Estimates for ideal, clean interfaces

Calculations on P4/mmm BaNb4O6(100) on Fd-3m Ge(110) with estimated r2SCAN+rVV10 (remark: this method failed a lab check: work of separation) yield a work of separation of 1.95 J/m^2.
Calculations on Fm-3m VN(100) on Pm-3m YMg(100) with estimated r2SCAN+rVV10 yield a work of separation of 2.21 J/m^2.
Calculations on tetragonal HgI₂ (001)/orthorhombic P (010) with estimated r2SCAN+rVV10 yield a work of separation of 0.23 J/m^2.
Calculations on TaN (112̄0) (P6̄2m)/orthorhombic WP₂ (010) with estimated r2SCAN+rVV10 yield a work of separation of 1.28 J/m^2.
With estimated r2SCAN+rVV10, we obtain for cubic NdZn (111)/cubic Cs (100) a work of separation of 0.71 J/m^2.
With estimated r2SCAN+rVV10, we obtain for hexagonal Ti₂GaN (0001)/cubic CoSi (100) a work of separation of 4.64 J/m^2.
Calculations on cubic YNi₂ (100)/tetragonal Ba₃SiO₅ (001) with estimated r2SCAN+rVV10 (remark: this method failed a lab check: work of separation) yield a work of separation of 2.02 J/m^2.
With estimated r2SCAN+rVV10, we obtain for trigonal SrMg₂As₂ (0001)/cubic Cs₂PbCl₆ (111) a work of separation of 1.12 J/m^2.